AgCa2Cu2Si2 (space group R-3m); ML-r2SCAN; width of the energy range where the principal components of Re ε differ in sign: 0.124 eV
Ce₅P₆Y (space group No. 12); ML-r2SCAN+rVV10; width of the energy range where the principal components of Re ε differ in sign: 0.000 eV
Ga₄La₃Sr₇ (space group No. 12); ML-r2SCAN; width of the energy range where the principal components of Re ε differ in sign: 0.000 eV
Co₄RhSi₇Sr (space group No. 81); ML-r2SCAN; width of the energy range where the principal components of Re ε differ in sign: 0.000 eV
Ga₂Nb₅Sn (space group No. 140); ML-r2SCAN; width of the energy range where the principal components of Re ε differ in sign: 0.000 eV
B₂CoSc (space group No. 62); ML-r2SCAN; width of the energy range where the principal components of Re ε differ in sign: 0.000 eV
Al₂HfSn (space group No. 74); ML-r2SCAN; width of the energy range where the principal components of Re ε differ in sign: 0.000 eV
SSnTe (space group No. 12); ML-r2SCAN+rVV10; width of the energy range where the principal components of Re ε differ in sign: 0.001 eV
trinickel silicide (space group No. 194); ML-r2SCAN; width of the energy range where the principal components of Re ε differ in sign: 0.000 eV
AuLaNiSn₂ (space group No. 129); ML-r2SCAN; width of the energy range where the principal components of Re ε differ in sign: 0.000 eV
La₂PPt₄Zn₃ (space group No. 115); ML-r2SCAN; width of the energy range where the principal components of Re ε differ in sign: 0.000 eV
Ga₂Rh₂Si (space group No. 164); ML-r2SCAN; width of the energy range where the principal components of Re ε differ in sign: 0.000 eV